Crystal & Space group & Case & Method & Remark & Result \\
\hline
Pt7Cu on a Si(111) substrate & - & - & ML-r²SCAN & - & interfacial energy -3.39 J m⁻² \\
tetragonal CoNi4Zn & P4/mmm & (110) facet & ML-RPBE & - & E_ads(H) from RPBE -0.48 eV \\
β-Al0.75Ga1.25O3/β-Al1.25In0.25Ga0.5O3 on β-Al0.25Ga1.75O3(010) & - & - & an ML model of a dielectric-dependent hybrid+SOC & this method failed a lab check & conduction band discontinuity ΔE_c (positive if higher in β-Al1.25In0.25Ga0.5O3) -0.05 eV \\
cubic MgRh2S4 & Fd-3m & - & ML-r²SCAN & - & estimated band gap 1.21 eV \\